Within ML-r2SCAN+rVV10 with HSE06 band edges, the VN(100)–monolayer MoSe<sub>2</sub> interface (remark: this method failed a lab check) is found to have an electron barrier height of 0.34 eV.
Within ML-r2SCAN, Ag2 Ga3 Rh1 Ta3 in P2<sub>1</sub>/m is found to have an elastic shear modulus of 63 GPa.
B<sub>2</sub>O<sub>3</sub>(01−11) (trigonal boria structure) covered by Co(0001) was studied in ML-r2SCAN+rVV10 with HSE06 band edges, where its electron barrier height equals 3.38 eV.
Ca1 S4 Sn1 Sr1 in P2<sub>1</sub>/m was studied in ML-HSE06, where its estimated E<sub>gap</sub> equals 2.92 eV.